Approximate values from a learned model for possibly hypothetical materials (not first-principles results)

ML-r2SCAN with HSE06's shift gives amorphous 63SnO2-26In2O3-11Al2O3 (mol%) (remark: a learned potential made the glass; this method failed a lab check) a real part of the refractive index at 633 nm of 2.034.

ML-r²SCAN gives orthorhombic MnIr2Pt8 (No. 71) a K/μ of 2.79.

ML-HSE06 gives triclinic LiMo2SbO8 (No. 2) an estimated smallest direct gap including spin–orbit coupling (SOC) of 3.12 eV.

ML-r²SCAN gives rhombohedral Ag3OF (No. 146) a largest longitudinal piezoelectric stress constant of 0.63 C/m2.

ML-r2SCAN+rVV10 predicts that I-43d Bi4Ge3O12(100) on Fm-3m CaF2(110), fit 2 has a shortest interatomic distance across the interface of 2.06 Å.

ML-r²SCAN gives Mn2NiPd4 (Cmmm) an absolute spin polarisation at the Fermi level of 6.9 %.

ML-r2SCAN+rVV10 gives rhombohedral Ge2Bi3 (No. 167) a volume per atom of 30.6 Å3/atom.

ML-r²SCAN gives tetragonal ScCrGa5 (No. 123) a longitudinal sound velocity of 4.85 km s⁻¹.

ML-r²SCAN gives hexagonal SrIn4Ni3AgPdPt6 (No. 186) a lowest plasmon excitation energy of 12.4 eV.

ML-r²SCAN gives tetragonal TiPd9Al2 (No. 123) an Im ε_inter at ħω = 1.25 eV of 34.2.

ML-r²SCAN predicts that hexagonal CsTa5Co2Au4S14 (No. 187) has a total density of states (TDOS) at E_F of 0.237 per eV per atom.

ML-r2SCAN+U+rVV10 gives tetragonal Cu2Cl3F (No. 85) an E(next same-spin CB) − E(lowest CB) of 0.01 eV.

ML-r2SCAN+rVV10 with HSE06 band edges gives Al on Zn's site in CdZn4Te4S (Imm2) (in the growth that favours it most) (remark: further charges may be stable) an E_f(q = 0, E_F = E_VBM) of 1.38 eV.

ML-r²SCAN gives Ti4MnNiP2 (Pm) a ρ × λ (best axis) of 13.5 ×10⁻¹⁶ Ω m².

ML-r²SCAN predicts that cubic CeGe7O12 (No. 204) has a crystallographic density D_x of 5.40 g/cm3.

ML-r²SCAN gives MnHg8BiTeP2 (Amm2) a largest principal value of ω_p of 2.55 eV.

ML-r2SCAN+rVV10 predicts that orthorhombic S3H10CdCl3N (No. 62) has an elastic stiffness C11 of 26 GPa.

ML-r²SCAN predicts that triclinic BaNa3Tl3O12 (No. 1) (at 300 K) has a Λ_median of heat-carrying phonons of 11.6 nm.

ML-r2SCAN+D4 gives orthorhombic Cd3Bi2S8O (No. 19) a Young modulus of 41.9 GPa.

ML-r²SCAN gives orthorhombic TaNb2VNi14 (No. 65) a hyperbolic spectral bandwidth Δ(ħω) of 0.000 eV.

ML-r²SCAN gives monoclinic Fe9Cu2 (No. 12) a B of 170 GPa.

ML-r²SCAN gives Gd12Co5Te (Immm) an E_coh (SOC) of 4.20 eV per atom.

ML-r²SCAN gives the (10-11) surface of Cs2Na12S7 (P-3) (from the bulk band edges) an EA of 1.01 eV.

ML-HSE06 gives KMnI3 (P4/mbm) an estimated lowest direct bandgap of 3.87 eV.

ML-r2SCAN+U gives triclinic LiCo(SeO4)2 (No. 2) an E(next same-spin CB) − E(lowest CB) of 0.16 eV.

ML-r²SCAN gives B3Sb2Pd30Se10 (Fm-3m) a mean sound velocity v_m of 1.87 km s⁻¹.

ML-r²SCAN predicts that Ti4Mo3Be (Pmmm) has an elastic stiffness C66 of 37.7 GPa.

ML-r²SCAN predicts that monoclinic Y9Sn3C4 (No. 13) has a solar absorptivity of the opaque material of 55.4 %.

ML-r²SCAN predicts that rhombohedral Ca2NiSn2As (No. 160) has a total magnetic moment per atom of 0.000 μB per atom.

ML-r2SCAN+U shifted to the HSE06 gap predicts that AgCo(SeO4)2 (P-1) has an estimated absorption onset energy minus bandgap of 0.078 eV.

ML-r²SCAN gives Ga6MgAl (P4/mmm) an Im ε_inter at ħω = 2 eV of 18.9.

ML-HSE06 gives Mo5S6O4 (P63/mmc) an estimated smallest direct gap including spin–orbit coupling (SOC) of 1.54 eV.